Machine-learning estimates, not calculations

When the Ti3Al(10-10)/MgB2(10-10) interface is calculated with ML-r2SCAN+rVV10, the work of separation is 5.34 J/m2.
We ran ML-r2SCAN+rVV10 on the NiAl(110)/GaF3(10-14) interface (remark: this method failed a lab check: work of separation) and found that its work of separation is 1.5 J/m2.
We ran ML-r2SCAN+rVV10 on I4/mcm CuAl2(211) on Pm-3m Sc3InN(110) and found that its work of separation is 2.25 J/m2.
When the ScPt(110)/cubic GaN(110) interface is calculated with ML-r2SCAN+rVV10 (remark: this method failed a lab check: work of separation), the work of separation is 3.59 J/m2.
When Pnma ZrGe(010) on Fm-3m DyH2(110) is calculated with ML-r2SCAN+rVV10, the work of separation is 2 J/m2.
When the ZnTe(111)A/Al5C3N(0001) interface is calculated with ML-r2SCAN+rVV10, the work of separation is 0.41 J/m2.
When the Ta2GaC(0001)/Te2O5(001) interface is calculated with ML-r2SCAN+rVV10 (remark: this method failed a lab check: work of separation), the work of separation is 3.56 J/m2.
When the Ag2ZnSnS4(001)/CaZrO3(100) interface is calculated with ML-r2SCAN+rVV10, the work of separation is 0.56 J/m2.
When Rh(001) on Mo-ended MoB2(0001) (rhombohedral MoB2 structure) is calculated with ML-r2SCAN+rVV10 (remark: this method has passed no lab check, and failed one on pairs that react), the work of separation is 6.06 J/m2.
We ran ML-r2SCAN+rVV10 on the WC(10-10)/LaMg2(100) interface and found that its work of separation is 3.31 J/m2.
We ran ML-r2SCAN+rVV10 on the CuAu3(100)/ScAuSn(100) interface (remark: this method failed a lab check: work of separation) and found that its work of separation is 2.64 J/m2.
When P-4m2 Ga2AsP(100) [zincblende (110)] on P21/m TiS3(001) is calculated with ML-r2SCAN+rVV10, the work of separation is 0.25 J/m2.